Estimated by a model fitted to DFT

We ran ML-r2SCAN+rVV10 on Pm-3m RuAl(100) on P6/mmm SrPd5(10-10) and found that its work of separation is 4.17 J/m².
We ran ML-r2SCAN+rVV10 on a film of Im-3m V (110) on R-3c NdAlO₃ (10-14) (remark: this method failed a lab check: work of separation) and found that its work of separation is 2.69 J/m².
We ran ML-r2SCAN+rVV10 on a film of Fd-3m ZrW₂ (100) on Fd-3m LaNi₂ (110) and found that its work of separation is 3.83 J/m².
When a film of P6₃/mmc NbSe₂ (0001) on Fm-3m Li₂Te (111) is calculated with ML-r2SCAN+rVV10 (remark: this method failed a lab check: work of separation), the work of separation is 0.44 J/m².
We ran ML-r2SCAN+rVV10 on a film of P-3m1 BaMg₂As₂ (0001) on P3₁21 Se (10-10) and found that its work of separation is 0.57 J/m².
We ran ML-r2SCAN+rVV10 on Pm-3m ScRh3(110) on Fm-3m InTe(111) and found that its work of separation is 2.66 J/m².
We ran ML-r2SCAN+rVV10 on P-6m2 ZrTe(10-11) on Pm-3m RbCaF3(110) (remark: this method failed a lab check: work of separation) and found that its work of separation is 1.03 J/m².
When a film of Fm-3m PbTe (110) on F-43m HoNiSb (110) is calculated with ML-r2SCAN+rVV10, the work of separation is 1.61 J/m².
When a film of P-4m2 InGaAs₂ (100) [zincblende (110)] on R-3m RbTmO₂ (10-14) is calculated with ML-r2SCAN+rVV10, the work of separation is 0.59 J/m².
When a film of C2/m NbSb₂ (001) on Pm-3n W (100) is calculated with ML-r2SCAN+rVV10, the work of separation is 4.25 J/m².
We ran ML-r2SCAN+rVV10 on a film of P-6m2 MoP (10-10) on Pnma Sr₂Si (100) (remark: this method failed a lab check: work of separation) and found that its work of separation is 1.65 J/m².
We ran ML-r2SCAN+rVV10 on Os (0001) bonded to Nb-terminated NbB₂ (0001) (aluminium diboride structure) (remark: this method has passed no lab check, and failed one on pairs that react) and found that its work of separation is 6.17 J/m².
When P4/mmm FeNi(001) on Cmcm Fe3Al2Si4(010) is calculated with ML-r2SCAN+rVV10, the work of separation is 3.6 J/m².
We ran ML-r2SCAN+rVV10 on a film of I4/mmm Pt₂Si (101) on I4/mcm Ta₂Si (211) and found that its work of separation is 3.64 J/m².
When Fm-3m ZrO2(111) on F-43m InSb(111)A is calculated with ML-r2SCAN+rVV10, the work of separation is 0.43 J/m².
We ran ML-r2SCAN+rVV10 on a film of Ibam SiS₂ (110) on R-3m YOF (01-12) and found that its work of separation is 0.2 J/m².
We ran ML-r2SCAN+rVV10 on a film of Pm-3m VTc (110) on Pna2₁ ZnSiN₂ (010) (remark: this method failed a lab check: work of separation) and found that its work of separation is 2.99 J/m².
We ran ML-r2SCAN+rVV10 on a film of Pm-3m CsCl (110) on I4/mmm Na₂HgO₂ (110) and found that its work of separation is 0.31 J/m².
When P-3m1 Ge2Sb2Te5(0001) on Fm-3m ZrO2(110) is calculated with ML-r2SCAN+rVV10, the work of separation is 0.45 J/m².
When Ce (001) bonded to SiO₂ (100) (rutile structure) is calculated with ML-r2SCAN+rVV10 (remark: this method failed a lab check: a work of adhesion's change between two substrates), the work of separation is 1.13 J/m².
When a film of I4/mcm W₂B (001) on Fm-3m LiBr (100) is calculated with ML-r2SCAN+rVV10 (remark: this method failed a lab check: work of separation), the work of separation is 0.52 J/m².
We ran ML-r2SCAN+rVV10 on Rh (111) bonded to PbWO₄ (001) (scheelite structure) (remark: this method failed a lab check: a work of adhesion's change between two substrates) and found that its work of separation is 0.99 J/m².
We ran ML-r2SCAN+rVV10 on a film of Pnnm NiSb₂ (101) on Immm V₃B₄ (110) and found that its work of separation is 2.14 J/m².
We ran ML-r2SCAN+rVV10 on a film of Fm-3m Co₂FeSi (110) on Cmcm BaPdS₂ (110) (remark: this method failed a lab check: work of separation) and found that its work of separation is 1.67 J/m².
When a film of Fdd2 PtF₄ (110) on P6₃/mmc Al₅C₃N (0001) is calculated with ML-r2SCAN+rVV10, the work of separation is 1.73 J/m².
We ran ML-r2SCAN+rVV10 on a film of Pm-3m FeCo (110) on Pm-3m SrHg (100) and found that its work of separation is 2.28 J/m².
We ran ML-r2SCAN+rVV10 on a film of R-3m PdCoO₂ (0001) on P6₃/mmc Hf (10-11) and found that its work of separation is 6.03 J/m².
We ran ML-r2SCAN+rVV10 on I4/m Nb4N5(100) on Fm-3m TbAs(100) and found that its work of separation is 1.52 J/m².
We ran ML-r2SCAN+rVV10 on a film of Im-3m Nb (110) on Cmcm CaTi₂O₄ (010) and found that its work of separation is 2.8 J/m².
When a film of P6/mmm HfB₂ (11-20) on P6/mmm NbB₂ (11-20) is calculated with ML-r2SCAN+rVV10, the work of separation is 6.97 J/m².
We ran ML-r2SCAN+rVV10 on a film of Fm-3m PaAs (100) on Pm-3m CuAu₃ (111) and found that its work of separation is 2.04 J/m².
We ran ML-r2SCAN+rVV10 on Fd-3m Ca2Ta2O7(100) on Fdd2 Ag2O3(010) and found that its work of separation is 1.41 J/m².